The following values are all machine-learning estimates of the named functional's results, rather than calculations or measurements. Some random noise has been added.

Method: surrogate r2SCAN; property: segregation energy (final minus initial energy as the dopant leaves the semiconductor interior for the best interface site); structure: Cu at an interstitial site located at the Si(110)/W boundary (remark: an idealized interface); value: about -1.4 eV.
This section concerns the MoIr3 (relaxed from COD 1523680)/SiGe(001) interface with Sc at an interstitial site (remark: an idealized interface), whose minimum segregation energy (interface minus semiconductor interior, at the most favourable site) in surrogate r2SCAN is -3.3 eV.
The surrogate r2SCAN segregation energy (energy change on moving the dopant from inside the semiconductor to its most stable interface site) for the Al interstitial at the boundary between Si(110) and a film of Pd (remark: an idealized interface) is about -3.5 eV.
With the surrogate r2SCAN functional, the segregation energy (minimum dopant energy over interface sites minus its energy within the semiconductor) for interstitial Al at the buried interface of W-covered SiGe(001) (remark: an idealized interface) works out to about -2.6 eV.
Within surrogate r2SCAN, the segregation energy per dopant atom for an extra Zr atom between lattice sites in the interfacial region of RuO2/Si(110) (remark: an idealized interface) comes to about -4.0 eV.
For reference, the surrogate r2SCAN segregation energy per atom (most stable interface position minus a position inside the semiconductor) for a single Fe interstitial at the plane of contact between Hf2Pd and Si(001) (remark: an idealized interface) is -3.19 eV.
Using surrogate r2SCAN, we find that the bulk-to-interface transfer energy (dopant energy at the best interface site minus that in the semiconductor) for a single Mn interstitial at the Si(110) face beneath a layer of NbGe2 (CrSi2 type) (remark: an idealized interface) is -2.0 eV.
For the O_i defect at the CaGe2 (CaSi2 type)/Si(111) interface (remark: an idealized interface), the solute segregation energy (energy with the dopant at its preferred interface site less that with it in the semiconductor) at the surrogate r2SCAN level of theory is -2.30 eV.
The table lists the surrogate r2SCAN dopant segregation energy (positive if the dopant prefers the semiconductor interior to every interface site) for Sb on the Ge sublattice at the Ge(001) face beneath a layer of Nb5Si3 (remark: an idealized interface) as about -1.28 eV.
According to surrogate r2SCAN, the segregation energy (minimum dopant energy over interface sites minus its energy within the semiconductor) for a single Mn interstitial at the interface that Si(110) forms with TiB (remark: an idealized interface) equals -2.4 eV.
Surrogate r2SCAN puts the dopant segregation energy (positive if the dopant prefers the semiconductor interior to every interface site) for Be substituting for Ge at the boundary between Ge(111) and a film of Ca5Si3 (remark: an idealized interface) at -0.1 eV.
Surrogate r2SCAN | one Al atom in place of a host Si atom sitting between the MoNi3 (relaxed from COD 1522820) film and the Si(110) surface (remark: an idealized interface) | segregation energy (final minus initial energy as the dopant leaves the semiconductor interior for the best interface site) | about -1.5 eV
Applied to O at an interstitial site at the interface that Si(110) forms with NiSi2 (remark: an idealized interface), surrogate r2SCAN gives the bulk-to-interface transfer energy (dopant energy at the best interface site minus that in the semiconductor) as 0.0 eV.
[surrogate r2SCAN] The dopant segregation energy (positive if the dopant prefers the semiconductor interior to every interface site) for the H interstitial located at the Si(110)/Mo2C (ζ-Fe2N type) boundary (remark: an idealized interface) is -1.1 eV.
For a substitutional S atom at the interface that Ge(110) forms with Lu3Si5 (remark: an idealized interface), we find the surrogate r2SCAN segregation energy (final minus initial energy as the dopant leaves the semiconductor interior for the best interface site) to be -2.1 eV.
Based on surrogate r2SCAN, the best-site segregation energy for an interface between Ni3Ge (Cu3Au type) and Si(111) containing the Pt_i defect (remark: an idealized interface) is estimated at about -1.36 eV.
Note that the surrogate r2SCAN dopant segregation energy (best interface site relative to the semiconductor interior, negative if the interface is preferred) for S at a site normally held by Si located at the Si(110)/PtSn4 boundary (remark: an idealized interface) is -2.6 eV.
For the segregation energy (best interface site versus semiconductor bulk, negative values favour pile-up) for an interstitial Ru atom at the interface of SiGe(110) with an overlayer of Nb3Au2 (remark: an idealized interface), the surrogate r2SCAN value is -2.5 eV.
